Se-Ge-As glass (34 at.% Ge and 26 at.% As, balance Se) by ML-r2SCAN+D3 (remark: a learned potential made the glass) -> predicted energy gap excluding band tails 1.39 eV
amorphous Sb25Ge28Ga19S28 by ML-HSE06 (remark: a learned potential made the glass) -> predicted energy gap excluding band tails 1.61 eV
Te-As-Ge glass (39 at.% As and 18 at.% Ge, balance Te) by ML-r2SCAN+D3 (remark: a learned potential made the glass) -> predicted energy gap excluding band tails 1.06 eV
amorphous Sb9Ge20As9Se62 by ML-r2SCAN+D3 (remark: a learned potential made the glass) -> predicted energy gap excluding band tails 1.69 eV
SiAlTaON glass (15.3 at.% Si, 15.3 at.% Al, 5 at.% Ta, 61.2 at.% O and 3.2 at.% N) by ML-HSE06 (remark: a learned potential made the glass) -> predicted bandgap with tail states 4.60 eV
S-Si-Sb glass (38 at.% Si and 20 at.% Sb, balance S) by ML-r2SCAN+D3 (remark: a learned potential made the glass) -> predicted energy gap excluding band tails 1.72 eV
amorphous Sr59Y29Si12 oxide by ML-r2SCAN (remark: a learned potential made the glass) -> predicted bandgap with tail states 3.47 eV
scandium aluminum tantalum oxide glass (Sc₀.₅₁Al₀.₃₁Ta₀.₁₈O₁.₆₈) by ML-HSE06 (remark: a learned potential made the glass) -> predicted bandgap with tail states 5.07 eV
Ge-Se-Ga-Te glass (23 at.% Se, 20 at.% Ga and 17 at.% Te, balance Ge) by ML-HSE06 (remark: a learned potential made the glass) -> predicted energy gap excluding band tails 1.67 eV
amorphous Y47Si44Al9 oxide by ML-HSE06 (remark: a learned potential made the glass) -> predicted bandgap with tail states 5.66 eV
amorphous As84Ta16 oxide by ML-HSE06 (remark: a learned potential made the glass) -> predicted bandgap with tail states 4.42 eV
silicon aluminum tantalum oxide glass (Si₀.₇₆Al₀.₁₄Ta₀.₁O₁.₉₈) by ML-r2SCAN (remark: a learned potential made the glass) -> predicted bandgap with tail states 4.05 eV
amorphous As50Al45Sc5 oxynitride with 40% N by ML-r2SCAN (remark: a learned potential made the glass) -> predicted bandgap with tail states 2.64 eV
aluminum silicon strontium oxide glass (Al₀.₄₄Si₀.₃₈Sr₀.₁₈O₁.₆) by ML-HSE06 (remark: a learned potential made the glass) -> predicted bandgap with tail states 5.43 eV
amorphous S89Ta11 oxynitride with 18% N by ML-HSE06 (remark: a learned potential made the glass) -> predicted bandgap with tail states 3.77 eV
As-Se-S-Ge glass (35 at.% Se, 18 at.% S and 11 at.% Ge, balance As) by ML-HSE06 (remark: a learned potential made the glass) -> predicted energy gap excluding band tails 2.30 eV